Estimates, from a fitted model

# ML-estimated band gap [eV]
Bi8Te7O5 is 0.29
Ga₂SnTe₃ is 0.68
Cs₀.₆₆Rb₀.₃₄GaS₂ is 3.72
LiSmBeO₃ is 5.91
ZnIn₁.₈Ga₀.₂Se₄ is 1.91
Ba₀.₇Eu₀.₃TeSe₃ is 1.16
GeWO₃ is 1.59
Tl₆TeI₄ is 1.77